Output of a DFT surrogate for known or invented materials (not calculations):

## molybdenum monoarsenide (MoAs) (Pnma, No. 62)
ML-r2SCAN results
ρ(300 K): 62 μΩ·cm

## Ir5NiV6 (P2/m, No. 10)
ML-PBEsol results
ρ(300 K): 29.0 μΩ·cm

## La4AsTe3 (Cmmm)
ML-r2SCAN results
ρ(300 K): 35.7 μΩ·cm

## AgMg2Pt9 (P63/mmc)
ML-r2SCAN results
ρ(300 K): 19.5 μΩ·cm

## GeTa5 (P-3m1, No. 164)
ML-r2SCAN results
ρ(300 K): 63 μΩ·cm

## ditungsten nitride (W2N) (P-31m, No. 162)
ML-r2SCAN results
ρ(300 K): 44.2 μΩ·cm

## Cu3In3Pd2Te8 (Pm, No. 6)
ML-r2SCAN results
ρ(300 K): 66 μΩ·cm

## Cu2TiZn (Fm-3m, No. 225)
ML-r2SCAN results
ρ(300 K): 22.8 μΩ·cm

## InLa2Rh (Cmcm, No. 63)
ML-r2SCAN results
ρ(300 K): 93 μΩ·cm

## Ti4Zn2O (C2/m)
ML-PBEsol results
ρ(300 K): 74 μΩ·cm

## BaGeZn (P6_3/mmc, No. 194)
ML-PBEsol with spin–orbit coupling results
ρ(300 K): 79 μΩ·cm

## Y6In2Te10Pt2Rh (P-4m2)
ML-r2SCAN results
ρ(300 K): 87 μΩ·cm

## Th4ZrAl15 (R-3m)
ML-r2SCAN results
ρ(300 K): 26.4 μΩ·cm

## TaNb2N4 (I4/mmm)
ML-r2SCAN results
ρ(300 K): 51 μΩ·cm

## N4Sc4Ti (C2/m, No. 12)
ML-r2SCAN results
ρ(300 K): 24.4 μΩ·cm

## CuGaIr (P-6m2, No. 187)
ML-PBEsol results
ρ(300 K): 9.0 μΩ·cm

## Fe8Ge3Ni4 (Pm-3n, No. 223)
ML-r2SCAN results
ρ(300 K): 37.5 μΩ·cm

## Co13La4Pt3Ru3Zn (P6_3/m, No. 176)
ML-r2SCAN results
ρ(300 K): 69 μΩ·cm

## H8Sn2Ti5 (P4/mmm, No. 123)
ML-PBEsol results
ρ(300 K): 34.3 μΩ·cm

## HfN5O6Sc7Ti6 (R-3m, No. 166)
ML-PBEsol results
ρ(300 K): 51 μΩ·cm

## CrRe4Ge4 (I4/m)
ML-r2SCAN results
ρ(300 K): 84 μΩ·cm

## RhSc2Si (P6_3/mmc, No. 194)
ML-PBEsol results
ρ(300 K): 51 μΩ·cm

## Y3Mn3Al8 (Immm)
ML-r2SCAN results
ρ(300 K): 72 μΩ·cm

## InPd2Y2 (P4/mbm, No. 127)
ML-r2SCAN results
ρ(300 K): 34.5 μΩ·cm